Compound; Theory; Remark; Unrelaxed interfacial separation energy per unit area [J m-2]
film of AuTl on a-ZrO2; ML-DFT-r2SCAN; a learned potential made the glass; 0.29